However they are worded, all statements below give machine-learned estimates of the named method's results, not calculations or measurements. Some random noise has been added.

With the surrogate HSE06 functional, the association energy (energy released on pairing, with all species neutral) for a single B interstitial in the first coordination shell of C at an interstitial site in α-quartz SiO2 works out to about 4.1 eV.
In the surrogate r2SCAN description of an interstitial Ru atom at the junction of RhGe (MnP type) and Si(001) (remark: an idealized interface), the solute segregation energy (energy with the dopant at its preferred interface site less that with it in the semiconductor) is -2.2 eV.
[surrogate r2SCAN] The solute segregation energy (energy with the dopant at its preferred interface site less that with it in the semiconductor) for ScB2 (relaxed from COD 1510831) on Si(001) with the Ni interstitial at the interface (remark: an idealized interface) is -2.3 eV.
The table lists the surrogate r2SCAN interfacial dopant segregation energy for the W/SiGe(001) heterointerface hosting the Cl_i defect (remark: an idealized interface) as -2.49 eV.
The surrogate HSE06 pair binding strength (energy by which the neutral pair lies below its separate neutral constituents) for the nearest-neighbour pair of Mo at a site normally held by W and H on the S sublattice in monolayer WS2 is 1.3 eV.
Turning to Ba(110) bonded to N-ended antiperovskite-type Ti3AlN(001) with H at 6.7 atoms per nm² in between (remark: this method has passed no lab check, and failed one on pairs that react), the surrogate r2SCAN+rVV10 work of adhesion (energy per area to part the interface into relaxed surfaces, leaving the impurity where the energy is lower) amounts to about 1.60 J/m2.
Surrogate r2SCAN puts the solute segregation energy (energy with the dopant at its preferred interface site less that with it in the semiconductor) for the Bi-on-Si substitution sitting between the Sn film and the Si(001) surface (remark: an idealized interface) at about -1.6 eV.
Checked the surrogate HSE06 interstitial detachment energy (cost of moving the added interstitial far from the cluster, all species neutral) for the Mn_i defect added to a vacancy whose nearest neighbours include two Te in Ge (Fd-3m) and got about 2.4 eV.
The segregation energy (minimum dopant energy over interface sites minus its energy within the semiconductor) obtained with surrogate r2SCAN for an extra H atom between lattice sites at the interface of Lu on Si(111) (remark: an idealized interface) is about -2.0 eV.
Method: surrogate HSE06; property: binding energy (energy released when two neutral defects form a neutral pair); structure: the nearest-neighbour configuration of the Ce monovacancy and Au on the Ce sublattice in fluorite CeO2; value: -0.4 eV.
Property: relaxed interfacial work of separation; system: SiO2(101) (α-cristobalite structure) coated with Ag(111), with 7.3e14 atoms/cm² of Cl at the boundary (remark: not checked against measurements); surrogate r2SCAN value: 0.03 J/m².
If surrogate r2SCAN is used for Ag at an interstitial site at the interface of Ge(001) with an overlayer of FeGe (remark: an idealized interface), the resulting interface segregation energy (lowest-energy interface site minus semiconductor bulk site) is -1.9 eV.
For the minimum segregation energy (interface minus semiconductor interior, at the most favourable site) of the Au_i defect at an interface site in the NiGe/Si(111) stack (remark: an idealized interface), surrogate r2SCAN yields about -1.5 eV.
For one Au atom in an interstitial position adjacent to a single Mn interstitial in SiGe, ordered as zinc blende (the real alloy is random) (remark: all defects neutral), the defect-defect binding energy expected from surrogate HSE06 is about 0.65 eV.
As for a pair of adjacent defects in Si comprising Re at a site normally held by Si and an interstitial Cl atom, the binding energy (neutral pair relative to its separate neutral parts, positive if bound) with surrogate HSE06 comes out at 1.68 eV.
We consider the Ti_i defect with the Cu_i defect as its nearest neighbour in wurtzite ZnO, for which the surrogate HSE06 neutral-pair binding energy is 1.1 eV.
